Values estimated by a neural network for known or invented materials.

rhombohedral Sn$_{2}$Cu$_{3}$Ti$_{3}$GeTe$_{3}$ [#160], neutral germanium vacancy by ML-r²SCAN -> change in total supercell magnetisation on introducing a vacancy 0.00 μB
cubic MgPd [#198] by ML-r²SCAN (remark: probably metallic, and in good metals electrons carry most of the heat) -> lower limit of lattice thermal conductivity 0.77 W/mK
NaBeVS3 [Cm] by ML-HSE -> magnetic energy difference ΔE = E$_{other}$ − E$_{FM}$ (lowest-energy other order) -3 meV per magnetic atom
hexagonal CaLaP$_{4}$PdPt$_{3}$ [#187] by ML-r²SCAN -> luminous transmittance of a 10 nm thick film 41 %